Formula & Space group & System & Functional & Result \\
\hline
CuGeKS3 (11-1) surface & C2/c & from the bulk band edges & ML-r2SCAN meta-GGA & electron affinity 3.15 eV \\
Ba6AgPt3 intermetallic & P21/m & - & ML-r2SCAN meta-GGA & density 6.58 g/cm³ \\